Estimates, from a fitted model

material=Cr₂O₁₂Si₃Sr₃, property=ML-estimated longitudinal sound velocity, value=7.2 km/s